Values estimated by a neural network for materials that may not exist (not first-principles results):

According to ML-r2SCAN with hybrid band edges, the interface between Si0.8Dy0.2O1.9 and Ge (remark: a learned potential made the glass; this method failed a lab check; 4f levels left out) has a conduction band offset Ec(Si0.8Dy0.2O1.9) − Ec(Ge) of 4.0 eV.
According to ML-r2SCAN with hybrid band edges, the interface between P0.8Zr0.2O2.4 and GaN (remark: a learned potential made the glass; this method failed a lab check) has a conduction band offset Ec(P0.8Zr0.2O2.4) − Ec(GaN) of 4.1 eV.
At the ML-r2SCAN with hybrid band edges level, amorphous Hf0.6Ba0.4O1.6 on GaN (remark: a learned potential made the glass; this method failed a lab check) shows a conduction band offset Ec(Hf0.6Ba0.4O1.6) − Ec(GaN) of 1.9 eV.
At the ML-r2SCAN with hybrid band edges level, the interface between B0.8Ti0.2O1.6 and GaN (remark: a learned potential made the glass; this method failed a lab check) shows a conduction band offset Ec(B0.8Ti0.2O1.6) − Ec(GaN) of 2.4 eV.
According to ML-r2SCAN with hybrid band edges, the interface between Nb0.8Y0.2O2.3 and Si3Ge (remark: a learned potential made the glass; this method failed a lab check) has a conduction band offset Ec(Nb0.8Y0.2O2.3) − Ec(Si3Ge) of 0.5 eV.
According to ML-r2SCAN with hybrid band edges, the interface between Sm0.7Mg0.3O1.35 and GaN (remark: a learned potential made the glass; this method failed a lab check; 4f levels left out) has a conduction band offset Ec(Sm0.7Mg0.3O1.35) − Ec(GaN) of 1.2 eV.
At the ML-r2SCAN with hybrid band edges level, amorphous Al2Ti2O7 on Si (remark: a learned potential made the glass; this method failed a lab check) shows a conduction band offset Ec(Al2Ti2O7) − Ec(Si) of 0.4 eV.
According to ML-r2SCAN with hybrid band edges, the interface between Sc0.6Ca0.4O1.3 and GaN (remark: a learned potential made the glass; this method failed a lab check) has a conduction band offset Ec(Sc0.6Ca0.4O1.3) − Ec(GaN) of 1.7 eV.
According to ML-r2SCAN with hybrid band edges, the interface between Pr0.7Al0.3O1.5 and GaN (remark: a learned potential made the glass; this method failed a lab check; 4f levels left out) has a conduction band offset Ec(Pr0.7Al0.3O1.5) − Ec(GaN) of 1.8 eV.
According to ML-r2SCAN with hybrid band edges, amorphous Nb0.9Ge0.1O2.45 on GaN (remark: a learned potential made the glass; this method failed a lab check) has a conduction band offset Ec(Nb0.9Ge0.1O2.45) − Ec(GaN) of 0.8 eV.
According to ML-r2SCAN with hybrid band edges, the interface between Mg0.6Sc0.4O1.2 and GaN (remark: a learned potential made the glass; this method failed a lab check) has a conduction band offset Ec(Mg0.6Sc0.4O1.2) − Ec(GaN) of 1.4 eV.
According to ML-r2SCAN with hybrid band edges, amorphous Ge0.9Hf0.1O1.22N0.52 on InGaP2 (remark: a learned potential made the glass; this method failed a lab check) has a conduction band offset Ec(Ge0.9Hf0.1O1.22N0.52) − Ec(InGaP2) of 0.8 eV.
According to ML-r2SCAN with hybrid band edges, amorphous Nb1O1.82N0.45 on Ga2AsP (remark: a learned potential made the glass; this method failed a lab check) has a conduction band offset Ec(Nb1O1.82N0.45) − Ec(Ga2AsP) of -0.1 eV.
At the ML-r2SCAN with hybrid band edges level, the interface between LuO1.29N0.14 and SiGe (remark: a learned potential made the glass; this method failed a lab check) shows a conduction band offset Ec(Lu1O1.29N0.14) − Ec(SiGe) of 1.9 eV.
According to ML-r2SCAN with hybrid band edges, the interface between La0.8Ta0.2O1.7 and GaN (remark: a learned potential made the glass; this method failed a lab check) has a conduction band offset Ec(La0.8Ta0.2O1.7) − Ec(GaN) of 1.9 eV.
According to ML-r2SCAN with hybrid band edges, the interface between Si0.9Ga0.1O1.95 and 4H-SiC (remark: a learned potential made the glass; this method failed a lab check) has a conduction band offset Ec(Si0.9Ga0.1O1.95) − Ec(4H-SiC) of 2.4 eV.
At the ML-r2SCAN with hybrid band edges level, the interface between ErScO3 and InGaSb2 (remark: a learned potential made the glass; this method failed a lab check; 4f levels left out) shows a conduction band offset Ec(ErScO3) − Ec(InGaSb2) of 2.9 eV.
According to ML-r2SCAN with hybrid band edges, amorphous Ba0.7Al0.3O0.84N0.21 on 4H-SiC (remark: a learned potential made the glass; this method failed a lab check) has a conduction band offset Ec(Ba0.7Al0.3O0.84N0.21) − Ec(4H-SiC) of -0.3 eV.
According to ML-r2SCAN with hybrid band edges, the interface between Al0.6Y0.4O1.5 and Ga2AsP (remark: a learned potential made the glass; this method failed a lab check) has a conduction band offset Ec(Al0.6Y0.4O1.5) − Ec(Ga2AsP) of 1.8 eV.
At the ML-r2SCAN with hybrid band edges level, amorphous In0.7Ga0.3O1.85 on SiGe (remark: a learned potential made the glass; this method failed a lab check) shows a conduction band offset Ec(In0.7Ga0.3O1.85) − Ec(SiGe) of -1.1 eV.
According to ML-r2SCAN with hybrid band edges, amorphous Nb0.5Y0.5O1.71N0.19 on 4H-SiC (remark: a learned potential made the glass; this method failed a lab check) has a conduction band offset Ec(Nb0.5Y0.5O1.71N0.19) − Ec(4H-SiC) of -0.5 eV.
At the ML-r2SCAN with hybrid band edges level, the interface between Si0.5Ta0.5O1.93N0.21 and SiGe (remark: a learned potential made the glass; this method failed a lab check) shows a conduction band offset Ec(Si0.5Ta0.5O1.93N0.21) − Ec(SiGe) of 1.3 eV.
At the ML-r2SCAN with hybrid band edges level, the interface between Sc0.7Si0.3O1.65 and 1L MoS2 (remark: a learned potential made the glass; this method failed a lab check) shows a conduction band offset Ec(Sc0.7Si0.3O1.65) − Ec(MoS2) of 2.7 eV.
According to ML-r2SCAN with hybrid band edges, amorphous Be0.5Lu0.5O0.76N0.33 on GaN (remark: a learned potential made the glass; this method failed a lab check) has a conduction band offset Ec(Be0.5Lu0.5O0.76N0.33) − Ec(GaN) of 1.4 eV.